Machine-learning estimates, not calculations

crystal; symmetry; system; method; remark; E_C − ε(+1/0) [eV]
3C-SiC; F-43m; gallium at a carbon site paired with interstitial hydrogen; ML-predicted HSE06; shallow levels aren't counted; 1.65